Q: What does ML-r2SCAN and r2SCAN+rVV10 give for Ca2Si7SnS18 (space group P-1, #2)?
A: The high-frequency dielectric constant is 4.84.

Q: What does ML-r2SCAN give for MnAs2Se4 (space group R-3m, #166)?
A: The r2SCAN high-frequency relative permittivity is 18.0.

Task: estimate the ML-HSE06, on the structure from r2SCAN result for GeMo2O8 (space group P213).
Answer: ion-clamped dielectric constant from the HSE06 hybrid functional 3.34

Q: What does ML-HSE06 give for Ti2(CrO4)(OH) (space group Pnnm)?
A: The high-frequency dielectric constant is 5.15.

Q: What does ML-r2SCAN give for CsLi2Al8Sb2As7 (space group P-1, #2)?
A: The high-frequency dielectric constant is 8.1.

Task: estimate the ML-HSEsol result for Na2Hg3Au2Se2Cl6 (space group P-1, #2).
Answer: high-frequency dielectric constant 4.06

Task: estimate the ML-r2SCAN result for La2VSbF8 (space group Fdd2).
Answer: high-frequency dielectric constant 3.68

Q: What does ML-HSE06 give for armstrongite (CaZrSi6O15·2H2O)?
A: The high-frequency dielectric constant is 2.41.

Q: What does ML-r2SCAN give for Ti3VGaBi6O19 (space group Cmmm, #65)?
A: The high-frequency dielectric constant is 6.79.

Q: What does ML-r2SCAN give for SrAlGaSe4 (space group P2/c)?
A: The r2SCAN high-frequency relative permittivity is 5.34.

Q: What does ML-r2SCAN give for KVTeO6 (space group P212121, #19)?
A: The r2SCAN high-frequency relative permittivity is 3.82.

Task: estimate the ML-HSE06 result for Ba3La3Te4Au3Se2S3 (space group P-1).
Answer: high-frequency dielectric constant 7.50